| Crystal | Space group | System | Functional | Remark | Result |
|---|---|---|---|---|---|
| hexagonal holmium tantalum nitride HoTaN<sub>2</sub> | P6<sub>3</sub>/mmc, No. 194 | neutral N-site vacancy, in the nitrogen-rich limit | ML-r2SCAN | - | formation energy E<sub>f</sub> 4.55 eV |
| amorphous Zr44Ta43Hf9Si4 oxide | - | - | ML-r2SCAN with HSE06's shift | a learned potential made the glass; this method failed a lab check | predicted Tauc gap energy E<sub>T</sub> 4.84 eV |
| BL La<sub>2</sub>I<sub>5</sub> | - | - | ML-r2SCAN+rVV10 | this method failed a lab check | work of adhesion 0.222 J m-2 |
| single-layer MoS<sub>2</sub> contacted by NiAl (110) | - | - | ML-r2SCAN+rVV10 | - | unrelaxed work of separation W<sub>sep</sub> 0.82 J m-2 |